Surrogate-model predictions for materials that may not exist (not calculations)

According to ML-r²SCAN+rVV10 with HSE06 band edges, As2Te3 (001) (C2/m) with a ScNbO4 (010) (P2/c) overlayer has a band offset VBM(ScNbO4) − VBM(As2Te3) of -3.01 eV.
According to ML-r²SCAN, quasi-harmonic to first order, SnAl2Nb2Mn2Hf [P4/mmm, #123] has an average linear CTE at 300 K (r2SCAN) of 9.7 ppm/°C.
At the ML-r²SCAN+rVV10 level, K (110)/PtCoO2 (11−20) (remark: this method failed a lab check) shows an ideal work of separation of 1.66 J/m2.
At the ML-r²SCAN level, Ca3AgHClF3 [Imm2] (at 300 K) shows a lattice thermal conductivity κ_l in the absence of isotopic disorder of 2.04 W/m-K.
According to ML-RPBE, the (001) facet of CdPd2 [Cmcm, #63] has a RPBE adsorption energy of OOH of 4.06 eV.
According to ML-r²SCAN, the (121) facet of PdCo4ZnTi6Sc6 [Immm, #71] has a workfunction of 3.56 eV.
At the ML-r²SCAN with HSE06 band edges level, H_{i} in ordered In0.25Al0.75N [Cm, #8] (growth conditions giving the lowest defect formation energy) (remark: further charges may be stable) shows a formation energy with the Fermi level at midgap of 1.44 eV.
According to ML-r²SCAN, a-Si0.587C0.163N0.25:H (20 at.% H, 2.000 g/cc) (remark: a learned potential made the glass) has an ε(0) of 8.4.
At the ML-r²SCAN+rVV10 level, In2Ba3P4 [Pnnm, #58] shows an effective mass of a hole (m*_h) of 0.54 mₑ.
According to ML-r²SCAN+rVV10, MnFr2Te2 [Ibam, #72] (remark: without LO-TO splitting) has a highest Γ-point phonon frequency of 188 cm-1.
According to ML-r²SCAN+rVV10, Sb at infinite dilution in C (carbon) [P6_3/mmc, #194] has a solution energy relative to the elemental solute of 7.29 eV.
At the ML-r²SCAN level, the (211) facet of PbRh2Ge2 [P4/mbm, #127] shows a workfunction of 4.37 eV.
According to an ML model of a dielectric-dependent hybrid with spin–orbit coupling, β-AlIn0.25Ga0.75O3/β-Ga2O3, pseudomorphic on β-Al0.25In0.25Ga1.5O3(001) (remark: this method failed a lab check) has a band offset VBM(β-AlIn0.25Ga0.75O3) − VBM(β-Ga2O3) of -0.15 eV.
According to ML-r²SCAN, the (101) facet of Sn2CoZn7Se7SO2 [C2, #5] (from the bulk band edges) has an IP of 5.35 eV.
According to ML-r²SCAN with hybrid band edges, the La0.5Y0.5O1.29N0.14/GaN insulator-semiconductor interface (remark: a learned potential made the glass; this method failed a lab check) has a conduction-band offset ΔE_c (barrier for electrons) of 1.25 eV.
At the ML model of a dielectric-dependent hybrid with spin–orbit coupling level, β-In0.25Ga1.75O3/β-Al1.25Ga0.75O3, pseudomorphic on β-Ga2O3(−201) (remark: this method failed a lab check) shows a band offset VBM(β-In0.25Ga1.75O3) − VBM(β-Al1.25Ga0.75O3) of 0.41 eV.